At the ML-r²SCAN level, Hf2Si3Rh3Au3Se (I4mm) shows an interband contribution to ε2 at 5 eV of 9.3.